Rough figures, taken from calculations and perturbed at random.

Here the max. ETS over solute jumps for vacancy-mediated Ni diffusion on the Ag sublattice in fcc metallic silver (Fm-3m) is given by approximate r2SCAN as 1.46 eV.
The approximate r2SCAN max. ETS over solute jumps for vacancy-mediated Ga diffusion on the Ni sublattice in orthorhombic nickel monosilicide (Pnma) is about 1.3 eV.
At the approximate r2SCAN level, the max. ETS over solute jumps for C migration by the vacancy mechanism in SnO (P4/nmm, tetragonal, on O's site, paired with a vacancy of O, charge 0) is 1.25 eV.
For reference, the approximate r2SCAN max. ETS over solute jumps for Ta migration by the vacancy mechanism in SnO2 (P42/mnm, rutile, on Sn's site, paired with a vacancy of Sn, charge -3) is about 3.4 eV.
The approximate r2SCAN data give the max. ETS over solute jumps for In migration by the vacancy mechanism in AlAs (F-43m, zinc-blende, on Al's site, paired with a vacancy of Al, charge -3) as 1.43 eV.
If approximate r2SCAN is used for vacancy-mediated S diffusion on the As sublattice in zinc-blende aluminium arsenide (F-43m, +2 charge state) (remark: The guest and the vacancy have formal charges of one sign, so they may repel, and be kept together only by the definition), the resulting max. ETS over solute jumps is about 2.28 eV.
In the approximate r2SCAN description of vacancy-mediated Ti diffusion on the Cd sublattice in zinc-blende cadmium(II) telluride (F-43m, neutral), the max. ETS over solute jumps is 1.30 eV.
Within the approximate r2SCAN approximation, the max. ETS over solute jumps for vacancy-mediated Pt diffusion on the Ru sublattice in hcp elemental ruthenium (P63/mmc) takes the value about 2.17 eV.
Based on approximate HSE06, the max. ETS over solute jumps for vacancy-mediated In diffusion on the Ca sublattice in fluorite-type calcium difluoride (Fm-3m, -1 charge state) is estimated at about 2.1 eV.
Using approximate r2SCAN, we find that the max. ETS over solute jumps for vacancy-mediated Sn diffusion on the Ca sublattice in fluorite-type calcium difluoride (Fm-3m, neutral) is about 1.64 eV.
Approximate HSE06 puts the max. ETS over solute jumps for Ga migration by the vacancy mechanism in BN (F-43m, zinc-blende, on B's site, paired with a vacancy of B, charge -3) at 0.6 eV.
We report the approximate r2SCAN max. ETS over solute jumps for O migration by the vacancy mechanism in GaN (P63mc, wurtzite, on N's site, paired with a vacancy of N, charge +2) (remark: The guest and the vacancy have formal charges of one sign, so they may repel, and be kept together only by the definition) as about 4.2 eV.
For vacancy-mediated P diffusion on the Si sublattice in 4H-carborundum (P63mc, -2 charge state, unpaired electrons: 1), the max. ETS over solute jumps at the approximate HSE06 level of theory is 3.28 eV.
This section concerns Ag migration by the vacancy mechanism in Ir (Fm-3m, fcc, on Ir's site, paired with a vacancy of Ir), whose max. ETS over solute jumps in approximate r2SCAN is 1.33 eV.
Checked the approximate r2SCAN max. ETS over solute jumps for Re migration by the vacancy mechanism in TiC (Fm-3m, rock-salt, on Ti's site, paired with a vacancy of Ti) (remark: The search reached its limit of time before it had tried every likely hop, so a lower path is likelier than usual; The C atoms round a vacancy of Ti can bond to each other in many ways, of which a search meets only some) and got about 4.96 eV.
